# Learned estimates of DFT results for real and hypothetical materials

We ran ML-r2SCAN on monoclinic Ga2PdO5 (C2/c) and found that its hole mass is 2.73 m_e.
When Ba15Si11H17Br2N3O21 (P-1) is calculated with ML-r2SCAN+rVV10, the hole mass is 7.0 m_e.
We ran ML-r2SCAN+U on rhombohedral TcVNiO7 (R-3) and found that its hole mass is 6.4 m_e.
When tetragonal La2SrBa2O6 (I4/mmm) is calculated with ML-r2SCAN, the hole mass is 1.51 m_e.
When orthorhombic CrSr2O4 (Pnma) is calculated with ML-r2SCAN+U, the hole mass is 8.3 m_e.
When C15H11Br2N3Zn (Pc) is calculated with ML-r2SCAN+rVV10, the hole mass is 5.2 m_e.
We ran ML-r2SCAN+U+rVV10 on monoclinic AlCoCa2O5 (P21/c) and found that its hole mass is 3.20 m_e.
We ran ML-r2SCAN+rVV10 on triclinic C20H14ClNO2 (P-1) and found that its hole mass is 9.0 m_e.
We ran ML-r2SCAN+rVV10 on hexagonal Ga4Se3Te (P63mc) and found that its hole mass is 0.36 m_e.
We ran ML-r2SCAN+U on TaTi3V6CoGeO21 (P4mm) and found that its hole mass is 10.8 m_e.
When SnGe7Se8 (P213) (carriers: holes) is calculated with ML-HSE06 with spin-orbit coupling where it matters, averaged at 300 K, over all directions, the mean hole mass in HSE06 is 0.77 mₑ.
When monoclinic Sc3Na3Sb2P2O16 (C2) is calculated with ML-r2SCAN, the hole mass is 10.4 m_e.